Estimated by a model fitted to DFT

Compound	Theory	Remark	Work of separation [J/m²]
tetragonal Nb4O5(100) on a cubic GaAs(110) substrate	ML-r2SCAN+rVV10	this method failed a lab check: work of separation	2.03
Pm-3m FeNi3(111) on Pmmn TaNi3(100)	ML-r2SCAN+rVV10	-	5.26
hexagonal Ti2GaC(0001) on a bcc K(100) substrate	ML-r2SCAN+rVV10	-	0.91
β-BaCu4S3(021) on a cubic CuI(100) substrate	ML-r2SCAN+rVV10	-	0.53
rhombohedral IrF3(01-12) on an orthorhombic SrCaSi(001) substrate	ML-r2SCAN+rVV10	-	2.9
Cmcm YGe(001) on P63mc ZnO(10-10)	ML-r2SCAN+rVV10	this method failed a lab check: work of separation	2.34
P4/nmm AgLaOS(001) on P63/mmc InGaO3(11-20)	ML-r2SCAN+rVV10	-	1.28
P-3m1 MgO2H2(0001) on P63/mmc WSe2(0001)	ML-r2SCAN+rVV10	-	0.24
P63/m Ti3Se4(10-10) on Fd-3m MgCu2(110)	ML-r2SCAN+rVV10	-	1.65
tetragonal YSi2(001) on a cubic GaN(100) substrate	ML-r2SCAN+rVV10	this method failed a lab check: work of separation	3.49
Pm-3m ScPd3(100) on P63/mmc Co(0001)	ML-r2SCAN+rVV10	-	3.6
orthorhombic VB(111) on a tetragonal TiAl3(001) substrate	ML-r2SCAN+rVV10	-	3.98
P-6m2 NbN(10-11) on Im-3m Na(110)	ML-r2SCAN+rVV10	-	1.13
Pnma PtSi(101) on R-3m Ba2NF(0001)	ML-r2SCAN+rVV10	this method failed a lab check: work of separation	1.03
tetragonal Cu2WS4(001) on a cubic RbCl(100) substrate	ML-r2SCAN+rVV10	-	0.2
Fd-3m TiW(100) [bcc (100)] on P4/mmm PdHg(111)	ML-r2SCAN+rVV10	-	3.69